- RbK2Cl3 [Pbcn]: ML-r2SCAN+rVV10 hole effective mass along c 6.2 mₑ
- YKOS [Pcca]: ML-r2SCAN hole effective mass along c 2.51 mₑ
- C13H8BrN3O [P-1]: ML-r2SCAN+rVV10 hole effective mass along c 3.5 mₑ
- BaSiO2S [Cmcm]: ML-r2SCAN hole effective mass along c 1.19 mₑ
- ZnGa2Te2S2 [P-4m2]: ML-r2SCAN hole effective mass along c 1.51 mₑ
- KLiZnS2 [I-4m2]: ML-r2SCAN hole effective mass along c 1.51 mₑ
- K2NaInAs2 [P-4]: ML-r2SCAN+rVV10 hole effective mass along c 1.73 mₑ
- Sr2CdSi2O7 [P-42_1m]: ML-r2SCAN hole effective mass along c 2.94 mₑ
- K2Na3TlCl6 [C2/m]: ML-r2SCAN+rVV10 hole effective mass along c 2.76 mₑ
- Ca3Ga2As4 [Pnnm]: ML-r2SCAN+rVV10 hole effective mass along c 0.210 mₑ
- Rb2Se5 [P2_12_12_1]: ML-r2SCAN+rVV10 hole effective mass along c 3.4 mₑ
- Pb2TiO4 [Cmce]: ML-r2SCAN hole effective mass along c 0.89 mₑ
- CaHo2S4 [Pnma]: ML-r2SCAN hole effective mass along c 1.12 mₑ
- Sr3Fe(GaO3)3 [R-3]: ML-r2SCAN+U hole effective mass along c 11.1 mₑ
- KLuCdSe3 [Cmcm]: ML-r2SCAN+rVV10 hole effective mass along c 1.50 mₑ
- CaAu2O4 [I41/a]: ML-r2SCAN hole effective mass along c 4.4 mₑ